Ta1 Te5 in Cmcm; ML-r²SCAN+rVV10; bulk modulus divided by modulus of rigidity: 2.16
Ga2 Pd1 Pt1 Sr1 in P4/nmm; ML-r²SCAN; bulk modulus divided by modulus of rigidity: 4.70
Ag4 Ge3 In1 Sr2 in P-4m2; ML-r²SCAN; bulk modulus divided by modulus of rigidity: 2.61
Ta3As in P42/n; ML-r²SCAN; bulk modulus divided by modulus of rigidity: 2.72
Pd1 S3 Zn2 in C2/m; ML-r²SCAN; bulk modulus divided by modulus of rigidity: 2.92
Zr2Ag3Ti in Cm; ML-r²SCAN; bulk modulus divided by modulus of rigidity: 2.92
Mo1 Sc8 in I4/mmm; ML-r²SCAN; bulk modulus divided by modulus of rigidity: 2.42
Ca2 In4 La5 Sn8 Sr2 in P-3m1; ML-r²SCAN; bulk modulus divided by modulus of rigidity: 1.70
C13H14FNO2S2Si in P-1; ML-r²SCAN+rVV10; bulk modulus divided by modulus of rigidity: 2.26
AlSn2Te3 in Immm; ML-r²SCAN+rVV10; bulk modulus divided by modulus of rigidity: 2.11
Ca3 Cu5 I2 Ni6 O13 in I4/mmm; ML-r²SCAN+rVV10; bulk modulus divided by modulus of rigidity: 2.09
Ca2 Co2 Ga1 in Immm; ML-r²SCAN; bulk modulus divided by modulus of rigidity: 1.81